{"formula": "amorphous S62Al28La10 oxynitride with 13% N", "xc": "ML-r²SCAN", "remark": "a learned potential made the glass", "formation energy [eV/atom]": -2.4}
{"formula": "Li3PaPu2S6", "sg": "C2/m", "case": "(10-1)-oriented surface", "xc": "ML-RPBE", "adsorption energy of O by RPBE [eV]": -1.2}
{"formula": "B2H16WC17O10", "sg": "P-1", "xc": "ML-HSE06", "remark": "without LO-TO splitting", "highest zone-center phonon frequency [cm-1]": 3381}
{"formula": "CrSi–Si(110) interface", "xc": "ML-r²SCAN", "interface energy [J/m²]": 1.6}
{"formula": "non-crystalline Te-Sb-S-Ga (32 at.% Sb, 13 at.% S and 9 at.% Ga, balance Te)", "xc": "an ML model of a learned potential", "density [g/cm³]": 5.5}
{"formula": "K2CeLa2S6", "sg": "C2/m", "xc": "ML-r²SCAN+rVV10", "mean electron effective mass [m_e]": 42}
{"formula": "ScB2", "sg": "P2/c", "xc": "ML-PBEsol", "phonon-limited resistivity at 300 K [μΩ cm]": 11}
{"formula": "film of tetragonal Th2N2Te(101) on monoclinic HfO2(10-1), fit 2", "xc": "ML-r²SCAN+rVV10", "remark": "this method failed a lab check", "work of separation [J/m²]": 1.6}
{"formula": "RhCrPdIr", "sg": "Pmmm", "xc": "ML-r²SCAN", "estimated band gap [eV]": 0.0}
{"formula": "Rb2Pb2Se3", "sg": "C2/c", "case": "(20-1)-oriented surface", "xc": "ML-r²SCAN+rVV10", "ionization energy [eV]": 3.7}
{"formula": "Tb7Y7Sb6C4", "sg": "Cmmm", "xc": "ML-r²SCAN", "plasma energy in r2SCAN [eV]": 2.1}
{"formula": "Rh(111) deposited on tugarinovite-type MoO2(010)", "xc": "ML-r²SCAN+rVV10", "remark": "this method failed a lab check", "work of separation [J/m²]": 1.8}
{"formula": "non-crystalline Si-Ga-In (20 at.% Ga and 9 at.% In, balance Si)", "xc": "ML-r²SCAN+rVV10", "remark": "a learned potential made the glass", "formation energy [eV/atom]": 0.2}
{"formula": "HfNBr in bilayer form", "xc": "ML-r²SCAN+rVV10", "remark": "this method failed a lab check", "work of separation [J/m²]": 0.25}
{"formula": "amorphous Cr94Mg6 oxynitride with 28% N", "xc": "ML-r²SCAN+rVV10", "remark": "a learned potential made the glass", "formation energy [eV/atom]": -1.9}
{"formula": "hexagonal MgB2(10-11) on hexagonal WSe2(0001)", "xc": "ML-r²SCAN+rVV10 with HSE06 band edges", "remark": "this method failed a lab check", "electron barrier [eV]": 0.3}